All values below are estimates from a machine-learned model of what the named method would give, not calculations or measurements. Some random noise has been added.

As for the first-neighbour pair formed by Re at a site normally held by Hf and the Si vacancy in hafnon, HfSiO4 (remark: all defects neutral), the pairwise binding energy with ML-predicted HSE06 comes out at 3.2 eV.
ML-predicted HSE06 | the F_i defect as a nearest neighbour of F at a site normally held by As in GaAs | binding energy (cost of moving the two defects far apart, all species neutral) | 2.9 eV
In ML-predicted HSE06, the pair dissociation energy (energy needed to split the neutral pair into isolated neutral defects) associated with a pair of adjacent defects in SrTiO3 comprising Cl at an interstitial site and a single Ge atom replacing Sr is 4.71 eV.
ML-predicted HSE06 pair dissociation energy (energy needed to split the neutral pair into isolated neutral defects) for an interstitial N atom immediately neighbouring Bi at a site normally held by La in LaAlO3 (R-3c): about 3.6 eV.
System: one Fe atom in an interstitial position next to La on the Be sublattice in BeO; functional: ML-predicted HSE06; neutral complex binding energy: -0.42 eV.
Result for an interstitial Mn atom with Br occupying one C site as its nearest neighbour in diamond, ML-predicted HSE06 level, pair stabilization energy (energy saved by combining two neutral defects into a neutral complex): 2.4 eV.
Next is S at an interstitial site and a single Ti interstitial side by side in GaP, where ML-predicted HSE06 puts the pairing energy (isolated neutral defects minus neutral pair, positive if bound) at about 1.7 eV.
Modelling the first-neighbour pair formed by Al on the Si sublattice and Cu occupying one Si site in SiC (F-43m) with ML-predicted HSE06, one finds that the pair binding energy (energy of the isolated neutral defects minus that of the neutral pair) is 0.3 eV.
Going by ML-predicted HSE06, the pair binding energy (neutral charge states, negative if unbound) for Mg occupying one Sc site adjacent to In on the Sc sublattice in bixbyite Sc2O3 should be 0.5 eV.
Based on ML-predicted HSE06, the binding energy (energy released when two neutral defects form a neutral pair) for Sn occupying one Mo site next to Mg on the Mo sublattice in monolayer MoSe2 is estimated at 1.2 eV.
According to ML-predicted HSE06, the pairwise binding energy for N occupying one P site as a nearest neighbour of one Sn atom in place of a host Ga atom in zinc-blende GaP (remark: all defects neutral) equals 0.5 eV.
For bulk hexagonal BN containing the F-on-N substitution and interstitial Cu as nearest neighbours, the binding energy (cost of moving the two defects far apart, all species neutral) at the ML-predicted HSE06 level of theory is 3.6 eV.
Using ML-predicted HSE06, we find that the binding energy (neutral pair relative to its separate neutral parts, positive if bound) for HfO2 (Pca21) with the O monovacancy sitting right next to the Ti_Hf substitutional defect is about 0.6 eV.
The entry for one Te atom in place of a host O atom with the W-on-Si substitution as its nearest neighbour in orthorhombic Si2N2O (remark: all defects neutral) records the ML-predicted HSE06 pair binding energy as 1.9 eV.
Within the ML-predicted HSE06 approximation, the binding energy (cost of moving the two defects far apart, all species neutral) for a single Bi atom replacing S and an extra Mn atom between lattice sites on neighbouring sites in bulk 2H-MoS2 takes the value about 0.6 eV.
Next is monolayer MoTe2 with Sn occupying one Te site sitting right next to the Mo monovacancy (remark: all defects neutral), where ML-predicted HSE06 puts the binding energy at 1.3 eV.
